Calculated results with some random noise added

With approximate HSE06, we obtain for a nearest-neighbor pair of yttrium in place of one zirconium atom and substitutional hafnium on the zirconium sublattice in monoclinic ZrO2 (remark: the host may rearrange around Y_Zr(+1)) a binding energy (positive if they attract) (Hf_Zr(0) + Y_Zr(+1) → Hf_Zr–Y_Zr(+1)) of -0.41 eV.

Calculations on fluorine substituting for oxygen next to silicon replacing a hafnium atom in monoclinic HfO2 with approximate HSE06 yield a binding energy (positive if they attract) (between neutral defects) of 1.25 eV.

Calculations on an extra, interstitial oxygen atom beside an extra, interstitial carbon atom in Si-I with approximate HSE06 yield a binding energy (positive if they attract) (C_i(0) + O_i(0) → C_i–O_i(0)) of 1.77 eV.

With approximate HSE06, we obtain for a missing zinc atom beside tin on the gallium site in crystalline InGaZnO4, with Ga and Zn ordered in rows a binding energy with the Fermi level at the conduction band's bottom of 0.93 eV.

Calculations on a complex of one C atom in place of a host N atom and C on the N sublattice at nearest-neighbour separation in wurtzite AlN with approximate HSE06 yield a binding energy (positive if they attract) (C_N(-1) + C_N(0) → C_N–C_N(-1)) of 0.29 eV.

Calculations on Be on Si's site next to P on C's site in 4H-SiC (space group P63mc) with approximate HSE06 yield a binding energy of the complex formed via Be_Si(-2) + P_C(+1) → Be_Si–P_C(-1) of 1.78 eV.

Calculations on the 1NN complex of Ge on the Al sublattice with the V_O defect in corundum (Al2O3) with approximate HSE06 (remark: Ge_Al–v_O can rearrange into a lower defect) yield a stabilization energy of the pair in Ge_Al(+1) + v_O(+2) → Ge_Al–v_O(+3) of -0.51 eV.

Calculations on a complex of C substituting for N and a Ga interstitial in wurtzite GaN with approximate HSE06 yield a stabilization energy of the pair in C_N(-1) + Ga_i(+1) → C_N–Ga_i(0) of 1.02 eV.